Properties predicted by machine learning for possibly hypothetical materials:

* RbCaBrCl$_{2}$ (P4mm, tetragonal): ML-r2SCAN+rVV10 effective mass of holes 3.3 m_e
* amorphous Se$_{42}$As$_{35}$Te$_{18}$Sb$_{5}$: an ML model of a learned potential dens. 4.69 g/cc
* amorphous SiO$_{2}$/MgO/TiO$_{2}$-doped HfO$_{2}$ (10 mol% SiO$_{2}$, 5 mol% MgO and 5 mol% TiO$_{2}$): ML-r2SCAN+rVV10 (remark: a learned potential made the glass) Young's modulus 138 GPa
* titanium mercury nitride Ti$_{2}$Hg$_{2}$N (P6/m, hexagonal): ML-DFT-r2SCAN enthalpy of formation -0.85 eV per atom